ML estimates for real and hypothetical materials (not calculations):

| Crystal | Space group | Case | Functional | Result |
|---|---|---|---|---|
| As₂Bi₆GeHg₄ | I4₁/amd, tetragonal | - | ML-HSE | estimated band gap 0.00 eV |
| Cl₅Cs₂Cu | I4mm, tetragonal | - | ML-r²SCAN | electronic permittivity by r2SCAN 5.07 |
| RbTbS2 | R-3m | (10-14) surface | an ML model of the study of adsorption in HSE06 (starting from r²SCAN+rVV10's structures) | adsorption energy of CO by HSE06 -0.38 eV |
| HoPd₄RhTc₃ | P6̄m2, hexagonal | - | ML-r²SCAN | formation energy -0.23 eV per atom |